SrSe2F10(10-1) surface in C2/c / ML-r²SCAN+rVV10 / E_vac − E_VBM 8.38 eV
LiBeBO3 in P-6 / ML-r²SCAN+U / modulus of elasticity in shear 63 GPa
Cu2TeS(210) surface in Pca2_1 / ML-r2SCAN meta-GGA / work function Φ 5.33 eV
Ti8Al2PdC8 in I4/mmm / ML-r2SCAN meta-GGA / modulus of elasticity in shear 150 GPa
fcc Au (110) deposited on rock-salt NaI (100) / ML-r²SCAN+rVV10 with HSE06 band edges (remark: this method failed a lab check) / Schottky barrier Φn 2.26 eV
Fe2ZrNi6 in P6/mmm, (Fe_Zr + Zr_Fe) defect complex, charge: 0 / ML-r2SCAN meta-GGA / energy cost of swapping two nearby atoms 1.11 eV
Re3Nb on amorphous ZrO2 with 7 O/nm² between them / ML-r2SCAN meta-GGA (remark: a learned potential made the glass) / work of adhesion Wad for rigid separation 3.07 J/m^2
monolayer PbI2 on ZrN(100) / ML-r²SCAN+rVV10 with HSE06 band edges (remark: this method failed a lab check) / Schottky barrier Φn 0.45 eV